Estimates for ideal, clean interfaces

estimated r2SCAN+rVV10 run on GaP (110) (F-43m) covered by RbLaSe2 (10-14) (R-3m) finished: interface separation energy = 0.39 J m-2